Rough figures, taken from calculations and perturbed at random

| Crystal | Symmetry | System | Theory | Remark | Result |
|---|---|---|---|---|---|
| low quartz (SiO<sub>2</sub>) | - | zirconium replacing silicon complexed with carbon replacing oxygen | approximate HSE06 | C_O–Zr_Si(+3) has rearranged away from the named sites; C_O–Zr_Si(+3) may not be converged | pair binding energy for C<sub>O</sub><sup>+2</sup> + Zr<sub>Si</sub><sup>0</sup> + h⁺ ⇌ (C<sub>O</sub>–Zr<sub>Si</sub>)<sup>+3</sup> (> 0 is attractive) 2.16 eV |
| wurtzite GaN | P63mc | B on Ga's site next to interstitial Be | approximate HSE06 | - | pair binding energy for E<sub>F</sub> at the VBM (> 0 is attractive) 0.84 eV |
| diamond cubic Si | Fd-3m, no. 227 | platinum at a substitutional site complexed with indium at a substitutional site | approximate HSE06 | - | pair binding energy for In<sub>Si</sub><sup>-1</sup> + Pt<sub>Si</sub><sup>+1</sup> ⇌ (In<sub>Si</sub>–Pt<sub>Si</sub>)<sup>0</sup> (> 0 is attractive) 0.77 eV |
| 2H-AlN | - | zirconium replacing aluminum complexed with gallium replacing aluminum | approximate HSE06 | - | pair binding energy for Ga<sub>Al</sub><sup>0</sup> + Zr<sub>Al</sub><sup>0</sup> ⇌ (Ga<sub>Al</sub>–Zr<sub>Al</sub>)<sup>0</sup> (> 0 is attractive) 0.19 eV |
| CuAu-I ordered InGaAs2 | P-4m2 | Sn on In's site next to a vacancy of In, an ordered alloy | approximate HSE06 | Sn_In–v_In can rearrange into a lower defect; v_In can rearrange into a lower defect | pair binding energy for E<sub>F</sub> at the VBM (> 0 is attractive) 0.16 eV |
| bixbyite In2O3 | Ia-3 | Ga on In's site next to Si on In's site | approximate HSE06 | - | pair binding energy for Ga<sub>In</sub><sup>+1</sup> + Si<sub>In</sub><sup>+1</sup> ⇌ (Ga<sub>In</sub>–Si<sub>In</sub>)<sup>+2</sup> (> 0 is attractive) 0.07 eV |
| wurtzite BeO | P6<sub>3</sub>mc, no. 186 | oxygen vacancy complexed with a beryllium vacancy | approximate HSE06 | - | pair binding energy for V<sub>Be</sub><sup>-2</sup> + V<sub>O</sub><sup>0</sup> ⇌ (V<sub>Be</sub>–V<sub>O</sub>)<sup>-2</sup> (> 0 is attractive) 0.65 eV |
| cubic C | Fd-3m, no. 227 | lattice vacancy complexed with tin at a substitutional site | approximate HSE06 | - | pair binding energy for neutral defects (> 0 is attractive) 9.29 eV |
| monoclinic ZrO<sub>2</sub> | P2<sub>1</sub>/c, no. 14 | nitrogen replacing oxygen complexed with lanthanum replacing zirconium | approximate HSE06 | the host may rearrange around La_Zr–N_O(+4) | pair binding energy for La<sub>Zr</sub><sup>-1</sup> + N<sub>O</sub><sup>+5</sup> ⇌ (La<sub>Zr</sub>–N<sub>O</sub>)<sup>+4</sup> (> 0 is attractive) 0.68 eV |
| monoclinic indium gallium zinc oxide InGaZnO<sub>4</sub> | P2/m, no. 10 | magnesium replacing zinc complexed with lithium replacing zinc, alloy with ordered site occupancy | approximate HSE06 | - | pair binding energy for E<sub>F</sub> at the VBM (> 0 is attractive) -0.16 eV |
| alpha-Al<sub>2</sub>O<sub>3</sub> | R-3c, no. 167 | carbon replacing oxygen complexed with carbon replacing aluminum | approximate HSE06 | a level of C_Al–C_O may be missing | pair binding energy for neutral defects (> 0 is attractive) 5.17 eV |
| sinoite (Si<sub>2</sub>N<sub>2</sub>O) | - | antisite oxygen on the nitrogen sublattice complexed with boron replacing silicon | approximate HSE06 | - | pair binding energy for B<sub>Si</sub><sup>0</sup> + O<sub>N</sub><sup>+1</sup> ⇌ (B<sub>Si</sub>–O<sub>N</sub>)<sup>+1</sup> (> 0 is attractive) 0.93 eV |
| 2H-MoS<sub>2</sub> | P6<sub>3</sub>/mmc, no. 194 | molybdenum vacancy complexed with phosphorus replacing sulfur | approximate HSE06 | P_S–v_Mo(-1) can rearrange into a lower defect; P_S–v_Mo can rearrange into a lower defect | pair binding energy for P<sub>S</sub><sup>-1</sup> + V<sub>Mo</sub><sup>0</sup> ⇌ (P<sub>S</sub>–V<sub>Mo</sub>)<sup>-1</sup> (> 0 is attractive) 1.59 eV |
| cuprite (Cu<sub>2</sub>O) | - | oxygen vacancy complexed with chlorine replacing oxygen | approximate HSE06 | the host may rearrange around Cl_O(-1) | pair binding energy for E<sub>F</sub> at the CBM (> 0 is attractive) 0.47 eV |
| cubic magnesium oxide MgO | Fm-3m, no. 225 | lithium replacing magnesium complexed with lithium replacing magnesium | approximate HSE06 | - | pair binding energy for neutral defects (> 0 is attractive) 0.14 eV |
| B4 ZnO | - | zinc vacancy complexed with tin replacing zinc | approximate HSE06 | - | pair binding energy for Sn<sub>Zn</sub><sup>+2</sup> + V<sub>Zn</sub><sup>0</sup> ⇌ (Sn<sub>Zn</sub>–V<sub>Zn</sub>)<sup>+2</sup> (> 0 is attractive) 0.95 eV |
| monoclinic hafnium zirconium oxide HfZrO<sub>4</sub> | Pc, no. 7 | yttrium replacing hafnium complexed with aluminum replacing hafnium, alloy with ordered site occupancy | approximate HSE06 | - | pair binding energy for E<sub>F</sub> at midgap (> 0 is attractive) -0.02 eV |
| 3C-GaP | - | sulfur replacing phosphorus complexed with oxygen replacing phosphorus | approximate HSE06 | - | pair binding energy for E<sub>F</sub> at the VBM (> 0 is attractive) -0.41 eV |
| α-SnO | P4/nmm, no. 129 | hydrogen interstitial defect complexed with potassium replacing tin | approximate HSE06 | - | pair binding energy for K<sub>Sn</sub><sup>-1</sup> + H<sub>i</sub><sup>+1</sup> ⇌ (K<sub>Sn</sub>–H<sub>i</sub>)<sup>0</sup> (> 0 is attractive) 0.8 eV |
| beta-Ga<sub>2</sub>O<sub>3</sub> | - | tin replacing gallium complexed with calcium replacing gallium | approximate HSE06 | - | pair binding energy for Ca<sub>Ga</sub><sup>-1</sup> + Sn<sub>Ga</sub><sup>+1</sup> ⇌ (Ca<sub>Ga</sub>–Sn<sub>Ga</sub>)<sup>0</sup> (> 0 is attractive) 0.53 eV |
| zinc-blende GaAs | F-43m | Zn on Ga's site next to interstitial Li | approximate HSE06 | - | pair binding energy for Zn<sub>Ga</sub><sup>-1</sup> + Li<sub>i</sub><sup>+1</sup> ⇌ (Zn<sub>Ga</sub>–Li<sub>i</sub>)<sup>0</sup> (> 0 is attractive) -0.07 eV |
| rutile SnO<sub>2</sub> | - | tin vacancy complexed with antimony replacing tin | approximate HSE06 | Sb_Sn–v_Sn(+1) can rearrange into a lower defect; the host may rearrange around Sb_Sn–v_Sn(+1); Sb_Sn–v_Sn can rearrange into a lower defect; v_Sn(0) can rearrange into a lower defect; the host may rearrange around v_Sn(0); v_Sn can rearrange into a lower defect | pair binding energy for Sb<sub>Sn</sub><sup>+1</sup> + V<sub>Sn</sub><sup>0</sup> ⇌ (Sb<sub>Sn</sub>–V<sub>Sn</sub>)<sup>+1</sup> (> 0 is attractive) 0.79 eV |
| monoclinic HfO2 | P21/c | N on O's site next to Si on Hf's site | approximate HSE06 | some electrons of N_O–Si_Hf(-3) may be the host's own; some electrons of Si_Hf(-2) may be the host's own | pair binding energy for N<sub>O</sub><sup>-1</sup> + Si<sub>Hf</sub><sup>-2</sup> ⇌ (N<sub>O</sub>–Si<sub>Hf</sub>)<sup>-3</sup> (> 0 is attractive) -0.59 eV |
| cubic BAs | F-43m | interstitial H next to interstitial H | approximate HSE06 | - | pair binding energy for H<sub>i</sub><sup>0</sup> + H<sub>i</sub><sup>0</sup> ⇌ (H<sub>i</sub>–H<sub>i</sub>)<sup>0</sup> (> 0 is attractive) 1.46 eV |
| zircon-type ZrSiO<sub>4</sub> | - | lanthanum replacing zirconium complexed with lanthanum replacing zirconium | approximate HSE06 | - | pair binding energy for La<sub>Zr</sub><sup>-1</sup> + La<sub>Zr</sub><sup>0</sup> ⇌ (La<sub>Zr</sub>–La<sub>Zr</sub>)<sup>-1</sup> (> 0 is attractive) 0.1 eV |
| 4H-SiC | P6<sub>3</sub>mc, no. 186 | gallium replacing silicon complexed with beryllium replacing silicon | approximate HSE06 | - | pair binding energy for E<sub>F</sub> at the VBM (> 0 is attractive) 0.65 eV |
| zinc-blende ZnSe | F-43m, no. 216 | zinc vacancy complexed with nitrogen replacing selenium | approximate HSE06 | N_Se–v_Zn can rearrange into a lower defect | pair binding energy for N<sub>Se</sub><sup>-1</sup> + V<sub>Zn</sub><sup>-2</sup> ⇌ (N<sub>Se</sub>–V<sub>Zn</sub>)<sup>-3</sup> (> 0 is attractive) -1.81 eV |
| zinc-blende SiGe | - | germanium vacancy complexed with phosphorus replacing germanium, alloy with ordered site occupancy | approximate HSE06 | P_Ge–v_Ge(+1) can rearrange into a lower defect; P_Ge–v_Ge can rearrange into a lower defect; v_Ge(0) can rearrange into a lower defect | pair binding energy for P<sub>Ge</sub><sup>+1</sup> + V<sub>Ge</sub><sup>0</sup> ⇌ (P<sub>Ge</sub>–V<sub>Ge</sub>)<sup>+1</sup> (> 0 is attractive) 0.17 eV |
| hafnon (HfSiO<sub>4</sub>) | - | phosphorus replacing silicon complexed with nitrogen replacing oxygen | approximate HSE06 | - | pair binding energy for N<sub>O</sub><sup>-1</sup> + P<sub>Si</sub><sup>-1</sup> ⇌ (N<sub>O</sub>–P<sub>Si</sub>)<sup>-2</sup> (> 0 is attractive) 0.01 eV |
| ZB InP | - | phosphorus vacancy complexed with oxygen replacing phosphorus | approximate HSE06 | the host may rearrange around O_P–v_P(0) | pair binding energy for E<sub>F</sub> at the CBM (> 0 is attractive) 0.89 eV |
| zinc-blende AlAs | - | carbon replacing arsenic complexed with beryllium replacing aluminum | approximate HSE06 | - | pair binding energy for Be<sub>Al</sub><sup>-1</sup> + C<sub>As</sub><sup>-1</sup> + h⁺ ⇌ (Be<sub>Al</sub>–C<sub>As</sub>)<sup>-1</sup> (> 0 is attractive) -0.12 eV |
| alpha-quartz GeO<sub>2</sub> | P3<sub>1</sub>21, no. 152 | phosphorus replacing germanium complexed with nitrogen replacing oxygen | approximate HSE06 | - | pair binding energy for E<sub>F</sub> at midgap (> 0 is attractive) 0.98 eV |